According to ML-r2SCAN with HSE06's shift, amorphous B52K26Si11Al11 oxide (remark: a learned potential made the glass; this method failed a lab check) has a predicted band gap energy by the Tauc method of 6.7 eV. According to ML-r2SCAN with HSE06's shift, a-Ti–Al–Hf–Sr–O (15.3 at.% Ti, 8.8 at.% Al, 7.3 at.% Hf, 5.1 at.% Sr and 63.5 at.% O) (remark: a learned potential made the glass; this method failed a lab check) has a predicted band gap energy by the Tauc method of 4.4 eV. According to ML-r2SCAN with HSE06's shift, a-Sr–Al–B–P–O (22.7 at.% Sr, 15.3 at.% Al, 3.5 at.% B, 2.2 at.% P and 56.3 at.% O) (remark: a learned potential made the glass; this method failed a lab check) has a predicted band gap energy by the Tauc method of 5.0 eV. At the ML-r2SCAN with HSE06's shift level, a-Si–Al–O–N (27.2 at.% Si, 12.8 at.% Al, 33 at.% O and 27 at.% N) (remark: a learned potential made the glass; this method failed a lab check) shows a predicted band gap energy by the Tauc method of 5.3 eV. According to ML-r2SCAN with HSE06's shift, a-AsTeSe (atomic ratio As:Te:Se = 4:18:78) (remark: a learned potential made the glass; this method failed a lab check) has a predicted band gap energy by the Tauc method of 1.1 eV. According to ML-r2SCAN with HSE06's shift, amorphous In54Al28Zn10W8 oxide (remark: a learned potential made the glass; this method failed a lab check) has a predicted band gap energy by the Tauc method of 3.2 eV. At the ML-r2SCAN with HSE06's shift level, a-Ta–P–O (14.3 at.% Ta, 14.3 at.% P and 71.4 at.% O) (remark: a learned potential made the glass; this method failed a lab check) shows a predicted band gap energy by the Tauc method of 4.8 eV. At the ML-r2SCAN with HSE06's shift level, a-Hf–La–W–O–N (15.6 at.% Hf, 14 at.% La, 8.4 at.% W, 31.6 at.% O and 30.4 at.% N) (remark: a learned potential made the glass; this method failed a lab check) shows a predicted band gap energy by the Tauc method of 3.2 eV. According to ML-r2SCAN with HSE06's shift, a-SiSb (atomic ratio Si:Sb = 62:38) (remark: a learned potential made the glass; this method failed a lab check) has a predicted band gap energy by the Tauc method of 0.7 eV. According to ML-r2SCAN with HSE06's shift, amorphous Al70Si16Sr14 oxynitride with 45% N (remark: a learned potential made the glass; this method failed a lab check) has a predicted band gap energy by the Tauc method of 4.4 eV. At the ML-r2SCAN with HSE06's shift level, a-MgSbTeSe (atomic ratio Mg:Sb:Te:Se = 22:37:31:10) (remark: a learned potential made the glass; this method failed a lab check) shows a predicted band gap energy by the Tauc method of 1.0 eV. According to ML-r2SCAN with HSE06's shift, amorphous Hf47Nb20Co18Ta15 oxide (remark: a learned potential made the glass; this method failed a lab check) has a predicted band gap energy by the Tauc method of 4.3 eV.